| crystal | method | remark | result |
|---|---|---|---|
| Si₃Ge channel with a Si₀.₆Zr₀.₄O₁.₇₁N₀.₁₉ dielectric | ML-r2SCAN with hybrid band edges | a learned potential made the glass; this method failed a lab check | conduction band offset (Si₀.₆Zr₀.₄O₁.₇₁N₀.₁₉ relative to Si₃Ge) 2.04 eV |
| amorphous Hf0.6La0.4O1.8 on monolayer WS2 | ML-r2SCAN with hybrid band edges | a learned potential made the glass; this method failed a lab check | conduction band offset (Hf₀.₆La₀.₄O₁.₈ relative to WS₂) 2.88 eV |